Ni8Ir2Sc (R-3) by ML-r²SCAN -> interband part of Im ε(ω) at a photon energy of 0.5 eV 119
Al3Y2 (Cmce, No. 64) by ML-r²SCAN -> interband part of Im ε(ω) at a photon energy of 0.5 eV 56